Machine-learning estimates, not calculations

rhombohedral PdCoO2(0001) on a C49 ZrSi2(021) substrate; ML-estimated r²SCAN+rVV10; work of separation per unit area 5.02 J m-2
tetragonal Hf2Si(001) on a body-centered cubic Mo(110) substrate; ML-estimated r²SCAN+rVV10; work of separation per unit area 4.63 J m-2
hexagonal NbN(10-10) on a L12-ordered CuAu3(111) substrate; ML-estimated r²SCAN+rVV10; work of separation per unit area 1.31 J m-2
orthorhombic FeAl6(111) on a tetragonal Ti5Te4(100) substrate; ML-estimated r²SCAN+rVV10; work of separation per unit area 0.63 J m-2
Fd-3m Bi2Ru2O7(110) on P63/mcm Ti5Si3(10-10); ML-estimated r²SCAN+rVV10; work of separation per unit area 4.73 J m-2
I-4 Ti3Ge(101) on Fm-3m Ag(111); ML-estimated r²SCAN+rVV10; work of separation per unit area 2.44 J m-2
orthorhombic AgCuS(001) on a trigonal SnSe2(0001) substrate; ML-estimated r²SCAN+rVV10; work of separation per unit area 0.48 J m-2
tetragonal Hf5Te4(110) on a hexagonal Be(0001) substrate; ML-estimated r²SCAN+rVV10; work of separation per unit area 1.23 J m-2